Formula & Symmetry & Case & Functional & Remark & Result \\
\hline
Na(110) on Mg2SiO4(100) (olivine structure) & - & - & ML-r²SCAN+rVV10 & this method failed a lab check & interface separation energy 0.7 J/m2 \\
2L 3R-OsS2 & - & - & ML-r²SCAN+rVV10 & this method failed a lab check & separation energy per unit area 0.45 J/m2 \\
amorphous Nb40Si39La21 oxide & - & - & ML-r²SCAN & a learned potential made the glass & static relative permittivity 14 \\
SrEuFe4Se4O2 & Pmmn & - & ML-r²SCAN & - & high-frequency dielectric constant ε∞ (r2SCAN) 9 \\
monoclinic Sr2VO(PO4)2 & Cc & - & ML-r²SCAN+U & - & hole effective mass 8 m0 \\
orthorhombic MgZn2S3 & Cmc2_1 & - & ML-r²SCAN & - & shear modulus 29 GPa \\
CsIrZnH6 & Cm & - & ML-G0W0 with spin-orbit coupling & - & predicted bandgap 5.0 eV \\
Ag (111) in contact with YTaO4 (010) (M′-fergusonite type) & - & - & ML-r²SCAN+rVV10 with HSE06 band edges & - & n-type barrier height 1.2 eV \\
Fm-3m Pb(100) on Cmcm SrSn(010) & - & - & ML-r²SCAN+rVV10 & this method failed a lab check & work of separation per unit area 0.9 J/m2 \\
Al4Sn3S12 & I212121 & - & ML-r²SCAN & - & electron effective mass m* 0.5 m0 \\
tetragonal Sc3Au5 & P4/mmm & (001) surface plane & ML-r²SCAN & - & E_vac − EF 4.7 eV \\
Pm-3m VIr3(110) on P-4m2 Ga2AsP(100) [zincblende (110)] & - & - & ML-r²SCAN+rVV10 & this method failed a lab check & work of separation per unit area 3.7 J/m2 \\